ML-r²SCAN+rVV10 with HSE06 band edges gives single-layer SnS in contact with Rh(111) (remark: this method failed a lab check) an electron barrier of 0.78 eV.
ML-r²SCAN+rVV10 with HSE06 band edges gives single-layer MoSe₂ in contact with Nb₂CS₂ (remark: this method failed a lab check) an electron barrier of 1.64 eV.
ML-r²SCAN+rVV10 with HSE06 band edges predicts that single-layer Sb₂Te₃ in contact with Sn(100) (remark: this method failed a lab check) has an electron barrier of -0.14 eV.
ML-r²SCAN+rVV10 with HSE06 band edges predicts that monolayer GeS on Au(100) (remark: this method failed a lab check) has an electron barrier of 1.09 eV.
ML-r²SCAN+rVV10 with HSE06 band edges predicts that single-layer PtS₂ in contact with Bi(0001) (remark: this method failed a lab check) has an electron barrier of 0.48 eV.
ML-r²SCAN+rVV10 with HSE06 band edges predicts that single-layer HfSe₂ in contact with VS₂ (remark: this method failed a lab check) has an electron barrier of 0.77 eV.
ML-r²SCAN+rVV10 with HSE06 band edges gives single-layer Sb₂Te₃ in contact with TiN(100) (remark: this method failed a lab check) an electron barrier of -0.45 eV.
ML-r²SCAN+rVV10 with HSE06 band edges gives single-layer GaSe in contact with Ir(111) (remark: this method failed a lab check) an electron barrier of 1.01 eV.
ML-r²SCAN+rVV10 with HSE06 band edges predicts that single-layer MoSe₂ in contact with Ca₂N (remark: this method failed a lab check) has an electron barrier of 0.53 eV.
ML-r²SCAN+rVV10 with HSE06 band edges predicts that single-layer phosphorene in contact with Cd(0001) (remark: this method failed a lab check) has an electron barrier of 0.28 eV.
ML-r²SCAN+rVV10 with HSE06 band edges gives single-layer WSSe (Se side down) in contact with Cu(100) (remark: this method failed a lab check) an electron barrier of 0.86 eV.
ML-r²SCAN+rVV10 with HSE06 band edges predicts that single-layer ZrSe₂ in contact with Co(0001) (remark: this method failed a lab check) has an electron barrier of 0.27 eV.
ML-r²SCAN+rVV10 with HSE06 band edges gives single-layer PtS₂ in contact with Al(110) (remark: this method failed a lab check) an electron barrier of 0.97 eV.
ML-r²SCAN+rVV10 with HSE06 band edges predicts that single-layer WSSe (S side down) in contact with HfSiS (remark: this method failed a lab check) has an electron barrier of 0.79 eV.
ML-r²SCAN+rVV10 with HSE06 band edges gives single-layer GaTe in contact with Bi(0001) (remark: this method failed a lab check) an electron barrier of 0.44 eV.
ML-r²SCAN+rVV10 with HSE06 band edges predicts that single-layer PbI₂ in contact with 1T-TaSe₂ (remark: this method failed a lab check) has an electron barrier of 0.73 eV.
ML-r²SCAN+rVV10 with HSE06 band edges predicts that single-layer ZrSe₃ in contact with Al(111) (remark: this method failed a lab check) has an electron barrier of 0.32 eV.
ML-r²SCAN+rVV10 with HSE06 band edges gives single-layer MoTe₂ in contact with TaC(100) (remark: this method failed a lab check) an electron barrier of 0.27 eV.
ML-r²SCAN+rVV10 with HSE06 band edges gives single-layer ZrSe₂ in contact with NbS₂ (remark: this method failed a lab check) an electron barrier of 1.05 eV.
ML-r²SCAN+rVV10 with HSE06 band edges predicts that single-layer ZrSe₂ in contact with Co(101̄0) (remark: this method failed a lab check) has an electron barrier of 0.30 eV.
ML-r²SCAN+rVV10 with HSE06 band edges gives monolayer SnSe on Pd(111) (remark: this method failed a lab check) an electron barrier of 0.71 eV.
ML-r²SCAN+rVV10 with HSE06 band edges predicts that monolayer phosphorene on Pt3Sn(111) (remark: this method failed a lab check) has an electron barrier of 0.44 eV.
ML-r²SCAN+rVV10 with HSE06 band edges gives single-layer α-In₂Se₃ (tetrahedral In down) in contact with Ru(0001) (remark: this method failed a lab check) an electron barrier of 0.15 eV.
ML-r²SCAN+rVV10 with HSE06 band edges predicts that single-layer InSe in contact with Rh(110) (remark: this method failed a lab check) has an electron barrier of 0.70 eV.
ML-r²SCAN+rVV10 with HSE06 band edges gives single-layer WSe₂ in contact with CoSi₂(110) (remark: this method failed a lab check) an electron barrier of 0.86 eV.
ML-r²SCAN+rVV10 with HSE06 band edges gives single-layer HfSe₂ in contact with Ru(101̄1) (remark: this method failed a lab check) an electron barrier of 0.29 eV.
ML-r²SCAN+rVV10 with HSE06 band edges predicts that single-layer MoSe₂ in contact with TaN(100) (remark: this method failed a lab check) has an electron barrier of 0.46 eV.
ML-r²SCAN+rVV10 with HSE06 band edges gives monolayer GaTe on Ga(010) (remark: this method failed a lab check) an electron barrier of 0.66 eV.
ML-r²SCAN+rVV10 with HSE06 band edges gives monolayer GeSe on Cd(10-10) (remark: this method failed a lab check) an electron barrier of 0.76 eV.
ML-r²SCAN+rVV10 with HSE06 band edges predicts that single-layer GaTe in contact with Pb(100) (remark: this method failed a lab check) has an electron barrier of 0.49 eV.
ML-r²SCAN+rVV10 with HSE06 band edges predicts that single-layer ZrS₃ in contact with Al(100) (remark: this method failed a lab check) has an electron barrier of 0.11 eV.
ML-r²SCAN+rVV10 with HSE06 band edges gives single-layer Sb₂Te₃ in contact with Td-WTe₂ (remark: this method failed a lab check) an electron barrier of 0.29 eV.